Estimates for ideal, clean interfaces

When hafnium (10-11) [P63/mmc] covered by tantalum dioxide (100) [P42/mnm] is calculated with ML-r²SCAN+rVV10, the work of separation is 2.94 J/m².
We ran ML-r²SCAN+rVV10 on barium zinc oxysulfide (001) [Cmcm] covered by zirconium monotelluride (11-20) [P-6m2] (remark: this method failed a lab check: work of separation) and found that its work of separation is 0.8 J/m².
We ran ML-r²SCAN+rVV10 on Cmcm YSi(001) on I4/mcm Hf2Ge(211) and found that its work of separation is 2.37 J/m².
We ran ML-r²SCAN+rVV10 on niobium nitride (100) [Fm-3m] covered by HfMo2 (111) [Fd-3m] and found that its work of separation is 3.51 J/m².
We ran ML-r²SCAN+rVV10 on cobalt monosilicide (111) [P213] covered by iron (110) [Im-3m] and found that its work of separation is 4.07 J/m².
We ran ML-r²SCAN+rVV10 on NdZn (100) [Pm-3m] covered by titanium (0001) [P63/mmc] and found that its work of separation is 3.14 J/m².
When holmium arsenide (100) [Fm-3m] covered by BaMoO3 (111) [Pm-3m] is calculated with ML-r²SCAN+rVV10, the work of separation is 2.01 J/m².
We ran ML-r²SCAN+rVV10 on copper zinc germanium selenide (101) [I-42m] covered by zinc germanium arsenide (101) [I-42d] and found that its work of separation is 1.04 J/m².
We ran ML-r²SCAN+rVV10 on indium (001) [I4/mmm] covered by Ti3AlN (110) [Pm-3m] and found that its work of separation is 2.92 J/m².
We ran ML-r²SCAN+rVV10 on copper dialuminide (211) [I4/mcm] covered by neodymium (0001) [P63/mmc] and found that its work of separation is 2.6 J/m².
When Mo3B2 (201) [P4/mbm] covered by palladium diarsenide (110) [Pa-3] is calculated with ML-r²SCAN+rVV10, the work of separation is 2.97 J/m².
When Pm-3m SrMg(111) on Pnma Ni3B(010) is calculated with ML-r²SCAN+rVV10, the work of separation is 2.95 J/m².